The following values are all machine-learning estimates of the named functional's results, rather than calculations or measurements. Some random noise has been added.

In this work, the work of adhesion (energy per area to part the interface into relaxed surfaces, leaving the impurity where the energy is lower) for an overlayer of Cu(111) on MoB2(10-14) (rhombohedral MoB2 structure) with 1/4 ML of Mg at the buried interface (remark: this method has passed no lab check, and failed one on pairs that react) at the ML-r2SCAN+rVV10 level is about 2.2 J/m².
For a complex of a single Sn atom replacing Te and an adsorbed Na atom at nearest-neighbour separation in monolayer MoTe2, ML-HSE06 gives the binding energy (drop in energy from two distant neutral defects to one neutral pair) as 1.7 eV.
ML-HSE06 puts the binding energy (cost of moving the two defects far apart, all species neutral) for the Cr interstitial directly beside the Br_O substitutional defect in hexagonal La2O3 at about 0.0 eV.
Based on ML-r2SCAN+rVV10, the relaxed work of separation (impurity left on the energetically preferred surface) for the Ba(110)/Sc2O3(110) (bixbyite structure) stack with 8.8 atoms/nm² of H between the layers (remark: this method failed a lab check: a work of adhesion's change between two substrates) is estimated at 1.25 J/m2.
ML-r2SCAN segregation energy (final minus initial energy as the dopant leaves the semiconductor interior for the best interface site) for the W_i defect at the buried interface of Ga (α-gallium)-covered Si(111) (remark: an idealized interface): -2.25 eV.
The short answer is that the ML-r2SCAN bulk-to-interface transfer energy (dopant energy at the best interface site minus that in the semiconductor) for an interstitial F atom at the junction of YSb and Si(111) (remark: an idealized interface) is -3.3 eV.
With exchange and correlation described by ML-r2SCAN, the best-site segregation energy (interface minus semiconductor interior) for amorphous SiO2 on Si(001) with a single S atom replacing Si at the interface (remark: an idealized interface; a learned potential made the glass) is about -0.87 eV.
Using ML-HSE06, we find that the neutral-pair binding energy (positive when the pair is more stable than its separate neutral parts) for Ge (Fd-3m) with Bi substituting for Ge sitting right next to one Br atom in place of a host Ge atom is 1.4 eV.
The entry for the B-on-Ge substitution at the interface between VGe2 and Ge(110) (remark: an idealized interface) records the ML-r2SCAN segregation energy as -0.5 eV.
